Estimated by a model fitted to DFT

formula	method	remark	work of separation [J/m²]
Pm-3m ScPt3(100) on Pa-3 CuS2(100)	estimated r2SCAN+rVV10	-	2.51
Fm-3m NbN(100) on Pbcn W2C(111)	estimated r2SCAN+rVV10	-	3.37
Fm-3m Rh(111) on F-43m AlAs(111)B	estimated r2SCAN+rVV10	this method failed a lab check: work of separation	3.22
monoclinic V2O5(001)/orthorhombic CaH2(001) stack	estimated r2SCAN+rVV10	-	0.88
monoclinic TaSb2(20-1)/orthorhombic KAuO2(011) stack	estimated r2SCAN+rVV10	this method failed a lab check: work of separation	0.64
hexagonal Ta3AlC2(0001)/NaCl-type NaI(100) stack	estimated r2SCAN+rVV10	this method failed a lab check: work of separation	0.54
cubic InAs(110)/NaCl-type KI(110) stack	estimated r2SCAN+rVV10	-	0.24
tetragonal Ti5Se4(100)/tetragonal Hf2Ge(112) stack	estimated r2SCAN+rVV10	-	1.72
TaC(001)–Co(0001) interface	estimated r2SCAN+rVV10	this method has passed no lab check, and failed one on pairs that react	3.17
Ibam V6Si5(010) on P41212 TeO2(100)	estimated r2SCAN+rVV10	this method failed a lab check: work of separation	3.65
hexagonal Hf(10-11)/cubic KCl(100) stack	estimated r2SCAN+rVV10	this method failed a lab check: work of separation	0.58
inverse perovskite Ti3InN(100)/MAX-phase Zr2InN(0001) stack	estimated r2SCAN+rVV10	-	3.76